compound & theory & remark & ΔE$_{form}$ [eV atom⁻¹] \\
\hline
Ta$_{8.6}$Si$_{8.6}$Hf$_{8}$Zr$_{6.7}$O$_{68.1}$ glass & ML-r2SCAN+rVV10 & a learned potential made the glass & -3.27 \\
antimony-tellurium-selenium glass (17 at.% Sb, 73 at.% Te and 10 at.% Se) & ML-r2SCAN+rVV10 & a learned potential made the glass & 0.05 \\
amorphous La$_2$O$_3$–HfO$_2$–SiO$_2$–Al$_2$O$_3$ (25 mol% La$_2$O$_3$, 43.4 mol% HfO$_2$, 25 mol% SiO$_2$, 6.6 mol% Al$_2$O$_3$) & ML-r2SCAN+rVV10 & a learned potential made the glass & -3.58 \\
tantalum-boron glass (26 at.% Ta and 74 at.% B) & ML-r2SCAN & a learned potential made the glass & -0.25 \\
Hf$_{14.3}$Si$_{13.7}$Ti$_{5.3}$O$_{66.7}$ glass & ML-r2SCAN+rVV10 & a learned potential made the glass & -3.32 \\
Hf$_{30.3}$Mg$_{7.8}$Al$_{2.9}$O$_{31.9}$N$_{27.2}$ glass & ML-r2SCAN+rVV10 & a learned potential made the glass & -2.63 \\
La$_{34.8}$Hf$_{4.3}$O$_{60.9}$ glass & ML-r2SCAN+rVV10 & a learned potential made the glass & -3.69 \\
Te$_{29.2}$Hf$_{3}$Y$_{1.3}$O$_{66.4}$ glass & ML-r2SCAN+rVV10 & a learned potential made the glass & -1.42 \\
glassy cobalt-iron-niobium (66 at.% Co, 21 at.% Fe and 13 at.% Nb) & ML-r2SCAN & a learned potential made the glass & 0.08 \\
amorphous Al53La34Ge8Ni5 oxynitride with 39% N & ML-r2SCAN+rVV10 & a learned potential made the glass & -2.47 \\
germanium-tellurium-sulfur glass (28 at.% Ge, 31 at.% Te and 41 at.% S) & ML-r2SCAN+rVV10 & a learned potential made the glass & -0.14 \\
amorphous Sr56N34W10 & ML-r2SCAN & a learned potential made the glass & -0.61 \\
Sn$_{16.1}$Ge$_{8.8}$In$_{7.4}$Ga$_{2.8}$O$_{65}$ glass & ML-r2SCAN+rVV10 & a learned potential made the glass & -1.75 \\
Lu$_{21.3}$La$_{14.8}$Mg$_{4.9}$O$_{59}$ glass & ML-r2SCAN+rVV10 & a learned potential made the glass & -3.61 \\
Hf$_{21.8}$Nb$_{4.9}$Zr$_{3.6}$Si$_{2.3}$O$_{67.5}$ glass & ML-r2SCAN+rVV10 & a learned potential made the glass & -3.52 \\
amorphous Si63Se27Ga10 oxide & ML-r2SCAN+rVV10 & a learned potential made the glass & -2.41 \\